Machine-learning estimates for materials that may not exist.

compound  symmetry  method  result
orthorhombic Bi3MnO6  No. 36  ML-r2SCAN+U  spin wave (SW) bandwidth WSW 6.9 meV
monoclinic Cs2YIO6  No. 14  ML-HSE06  predicted min. direct gap (incl. SOC) 4.25 eV